Rough figures, taken from calculations and perturbed at random

approximate HSE06 predicts that a vacancy on the Ga site paired with a F interstitial in wurtzite GaN in P63mc (remark: v_Ga–F_i can rearrange into a lower defect; F_i can rearrange into a lower defect) has a defect-pair binding energy for v_Ga(0) + F_i(+1) → v_Ga–F_i(+1) of 3.43 eV.